Machine-learning estimates, not calculations

## film of Rh(001) on WSi<sub>2</sub>(110)
ML-predicted r²SCAN+rVV10 results
remark: this method has passed no lab check, and failed one on pairs that react
work of separation W<sub>sep</sub>: 5.27 J/m^2

## CaSO<sub>4</sub>(001)/P(010) interface
ML-predicted r²SCAN+rVV10 results
work of separation W<sub>sep</sub>: 0.23 J/m^2

## LiPd(0001)/TiSi(210) interface
ML-predicted r²SCAN+rVV10 results
work of separation W<sub>sep</sub>: 3.02 J/m^2

## P42/mnm RuO2(100) on C2/m Ga4GeO8(001)
ML-predicted r²SCAN+rVV10 results
remark: this method failed a lab check: work of separation
work of separation W<sub>sep</sub>: 1.51 J/m^2

## PrPt<sub>2</sub>(100)/TiO<sub>2</sub>(112) (I4<sub>1</sub>/amd) interface
ML-predicted r²SCAN+rVV10 results
remark: this method failed a lab check: work of separation
work of separation W<sub>sep</sub>: 2.14 J/m^2

## YSi(111)/ScAs(100) interface
ML-predicted r²SCAN+rVV10 results
work of separation W<sub>sep</sub>: 1.21 J/m^2

## RbI(110)/CaCl<sub>2</sub>(110) interface
ML-predicted r²SCAN+rVV10 results
work of separation W<sub>sep</sub>: 0.3 J/m^2

## film of Os(0001) on BaO(110)
ML-predicted r²SCAN+rVV10 results
remark: this method failed a lab check: a work of adhesion's change between two substrates
work of separation W<sub>sep</sub>: 1.22 J/m^2

## Pt<sub>3</sub>Ge<sub>2</sub>(101)/Y<sub>2</sub>C(10-14) interface
ML-predicted r²SCAN+rVV10 results
work of separation W<sub>sep</sub>: 2.88 J/m^2

## Ta<sub>2</sub>C(0001)/ScB<sub>12</sub>(100) interface
ML-predicted r²SCAN+rVV10 results
work of separation W<sub>sep</sub>: 4.98 J/m^2

## PaIr<sub>3</sub>(100)/Sr<sub>2</sub>Nb<sub>2</sub>O<sub>7</sub>(010) interface
ML-predicted r²SCAN+rVV10 results
remark: this method failed a lab check: work of separation
work of separation W<sub>sep</sub>: 1.61 J/m^2

## NdZn(100)/Sn<sub>2</sub>S<sub>3</sub>(001) interface
ML-predicted r²SCAN+rVV10 results
remark: this method failed a lab check: work of separation
work of separation W<sub>sep</sub>: 3.32 J/m^2